Machine-learning estimates, not calculations

crystal	theory	work of separation per unit area [J/m^2]
F-43m BeSe(110) on I41/a SrMoO4(001)	estimated r2SCAN+rVV10	0.59